All values below are estimates from a machine-learned model of what the named method would give, not calculations or measurements. Some random noise has been added.

The ML-predicted r2SCAN result for the segregation energy of a single Ag interstitial at the Hf4CuSi4/SiGe(110) interface (remark: an idealized interface) is -2.6 eV.
Next is a single Cu interstitial at the interface of SiGe(110) with an overlayer of Ti (remark: an idealized interface), where ML-predicted r2SCAN puts the bulk-to-interface segregation energy at about -2.3 eV.
ML-predicted r2SCAN dopant segregation energy (best interface site relative to the semiconductor interior, negative if the interface is preferred) for substitutional Se placed at the Mo (bcc)-on-SiGe(110) interface (remark: an idealized interface): -2.3 eV.
Entry for P at a site normally held by Si at the Si(110) face beneath a layer of YZn3 (remark: an idealized interface): ML-predicted r2SCAN segregation energy (negative when the best interface site is more stable than a site inside the semiconductor) = about -1.2 eV.
For the amorphous Y0.6B0.4O1.5/Si(001) heterointerface hosting the Zn_i defect (remark: an idealized interface; a learned potential made the glass), the interface segregation energy (lowest-energy interface site minus semiconductor bulk site) at the ML-predicted r2SCAN level of theory is about -0.4 eV.
Property: minimum segregation energy (interface minus semiconductor interior, at the most favourable site); system: a single Zn interstitial placed at the EuSi2-on-SiGe(001) interface (remark: an idealized interface); ML-predicted r2SCAN value: about -2.2 eV.
Based on ML-predicted r2SCAN, the segregation energy (minimum dopant energy over interface sites minus its energy within the semiconductor) for the NbGe2/Ge(110) interface with Se on the Ge sublattice (remark: an idealized interface) is estimated at about -2.85 eV.
Using ML-predicted r2SCAN, we find that the interface segregation energy for one vanadium atom in an interstitial position sitting between the Ag (fcc) film and the Ge(001) surface (remark: an idealized interface) is about -2.0 eV.
Our ML-predicted r2SCAN estimate of the segregation energy (negative when the best interface site is more stable than a site inside the semiconductor) for vanadium at an interstitial site at an interface site in the Nb3Ge (A15)/Ge(110) stack (remark: an idealized interface) is -4.0 eV.
Evaluating the dopant segregation energy (positive if the dopant prefers the semiconductor interior to every interface site) for substitutional Bi at the SiGe(110) face beneath a layer of WSi2 (MoSi2 type) (remark: an idealized interface) with ML-predicted r2SCAN gives about -1.1 eV.
ML-predicted r2SCAN puts the bulk-to-interface transfer energy (dopant energy at the best interface site minus that in the semiconductor) for B at a site normally held by Si at the boundary between Si(001) and a film of CoAl (remark: an idealized interface) at about -0.47 eV.
